Surrogate-model predictions

- hafnium(IV) oxide (HfO2) (Pca21), (La_Hf + W_Hf) complex: ML-estimated HSE06 (remark: shallow levels aren't counted) E(−5/−7) - E_VBM 5.92 eV